diamond (111) covered by Ti2Ga was studied in ML-r2SCAN with HSE06 band edges (remark: this method failed a lab check), where its Φ_Bn equals 3.90 eV. DyTi7 [I4/mmm] was studied in ML-r²SCAN, where its modulus of elasticity in shear equals 33.3 GPa. Within ML-r²SCAN, the Tm6Mg3Ag10SbAu8 (001) surface [Pmm2] is found to have a WF of 3.99 eV. Within an ML model of a dielectric-dependent hybrid + SOC, the β-Al1.5In0.5O3/β-Al0.25In0.5Ga1.25O3 heterojunction, (010) orientation, at the in-plane lattice constant of β-Al0.75In0.5Ga0.75O3 (remark: this method failed a lab check) is found to have a conduction band offset ΔE_c (positive if lower in β-Al1.5In0.5O3) of -1.05 eV. Li2ZnCe3O8 [P4332] was studied in ML-r2SCAN+U, where its valence-band hole effective mass equals 4.1 m_e. Within ML-r²SCAN, CaMgLu [P4/nmm] is found to have an estimated VBM–CBM gap of 0.00 eV. melt-quenched amorphous Si0.39Zn0.27Zr0.23B0.11O0.96N0.47 was studied in ML-r2SCAN+rVV10 (remark: a learned potential made the glass), where its energy of formation ΔE_f equals -2.17 eV per atom. Within ML-r²SCAN, the (301) surface of Hf2VGe2 [P4/mbm] is found to have a surface energy of 2.05 J/m^2.